Estimates for ideal, clean interfaces

P63/mmc Ru(0001) on Pm-3m TmIn3(110) / estimated r2SCAN+rVV10 / W_sep: 3 J/m²
film of AcOCl(001) on Sr₂TiO₄(001) / estimated r2SCAN+rVV10 / W_sep: 0.2 J/m²
P21/c HfO2(111) on Pnma BiCuS2(001) / estimated r2SCAN+rVV10 / W_sep: 0.7 J/m²
film of Sc₂C(0001) on V₂AlC(0001) / estimated r2SCAN+rVV10 / W_sep: 3.5 J/m²
film of Ca(111) on MoSi-ended A15-structured Mo₃Si(001) / estimated r2SCAN+rVV10 (remark: this method has passed no lab check, and failed one on pairs that react) / W_sep: 2.4 J/m²
I4/mcm Pt3Ge(101) on Fm-3m Co2MnGa(110) / estimated r2SCAN+rVV10 / W_sep: 3.7 J/m²
film of ZrRu(100) on PrPt₂(111) / estimated r2SCAN+rVV10 / W_sep: 3.9 J/m²
film of LaRhO₃(001) on orthorhombic BaTiO₃(010) / estimated r2SCAN+rVV10 / W_sep: 2.9 J/m²
film of Co₂B(101) on MgV₂O₆(001) / estimated r2SCAN+rVV10 (remark: this method failed a lab check: work of separation) / W_sep: 1.5 J/m²
film of Sn(100) on monazite-structured LaPO₄(010) / estimated r2SCAN+rVV10 (remark: this method failed a lab check: a work of adhesion's change between two substrates) / W_sep: 0.4 J/m²
Im-3m Na(100) on P4/mmm FePt(001) / estimated r2SCAN+rVV10 / W_sep: 1.8 J/m²
film of PtTe₂(0001) on Ac(111) / estimated r2SCAN+rVV10 / W_sep: 2 J/m²
film of LiC(101) on KTbS₂(101̄1) / estimated r2SCAN+rVV10 / W_sep: 0.4 J/m²
film of SrAg₅(101̄0) on NbSb₂(201̄) / estimated r2SCAN+rVV10 / W_sep: 1.8 J/m²
film of PtCoO₂(0001) on CuAlTe₂(001) / estimated r2SCAN+rVV10 (remark: this method failed a lab check: work of separation) / W_sep: 3.6 J/m²
film of Cu(111) on NbPd₃(001) / estimated r2SCAN+rVV10 / W_sep: 3.8 J/m²